Calculated results with some random noise added

Q: What does approximate DFT-HSE06 give for Ge on Al's site next to Y on Al's site in wurtzite AlN (P63mc) (remark: the host may rearrange around Ge_Al–Y_Al(-1))?
A: The E(−/+) - E_VBM is 4.83 eV.